# Estimates from a network trained on simulations (not first-principles results)

ML-r2SCAN+rVV10 run on Ba3S2Se (P-3m1) finished: electron m* (∥ c) = 0.4 m_e
ML-r2SCAN meta-GGA run on TeS3O9 (Cc) finished: integrated IR intensity (strongest peak) = 1573 km/mol
ML-r2SCAN meta-GGA run on MnGeO4 (I-4) finished: magnetization M = 0.00 μ_B/atom
ML-r2SCAN+rVV10 run on Sc4Sb3 (I-43d) finished: visible light transmittance of a 10 nm film = 39 %